# Neural-network predictions for materials that may not exist (not calculations)

| Compound | Space group | Theory | Spin splitting ΔCB [meV] |
|---|---|---|---|
| AgBi4F13 | #82 | ML-r2SCAN + spin-orbit coupling | 95.4 |
| Fr2AuCl5 | I4mm | ML-r2SCAN + spin-orbit coupling | 0.2 |
| Hf2N2S | #164 | ML-r2SCAN + spin-orbit coupling | 0.0 |
| CrRbSe2 | #2 | ML-r2SCAN + spin-orbit coupling | 0.0 |
| Ga4NbO16Ta3 | #9 | ML-r2SCAN + spin-orbit coupling | 6.0 |
| Ba3CaPtO6 | R-3c | ML-r2SCAN + spin-orbit coupling | 0.0 |
| C10H24CdCl2N4S2 | P-1 | ML-r2SCAN + spin-orbit coupling | 0.0 |
| MnRb2S4Sn | #82 | ML-r2SCAN + spin-orbit coupling | 0.0 |
| BaN2Sn | #64 | ML-r2SCAN + spin-orbit coupling | 0.0 |
| Al2INaSe3 | #8 | ML-r2SCAN + spin-orbit coupling | 0.0 |
| Br5ClCs6 | #12 | ML-r2SCAN + spin-orbit coupling | 0.0 |
| Ag2BeS4Si | #121 | ML-r2SCAN + spin-orbit coupling | 0.1 |
| CdLi2O8W2 | #2 | ML-r2SCAN + spin-orbit coupling | 0.0 |
| Br2Cs2HgN2O12 | #58 | ML-r2SCAN + spin-orbit coupling | 0.0 |
| PuLiS2 | Pm | ML-r2SCAN + spin-orbit coupling | 35.2 |
| Sr4SeS3 | Pmm2 | ML-r2SCAN + spin-orbit coupling | 0.0 |